Estimates from a network trained on simulations for possibly hypothetical materials.

[ML-r2SCAN+rVV10] S₅TeW₃ [P321, trigonal]: effective mass of electrons = 0.7 mₑ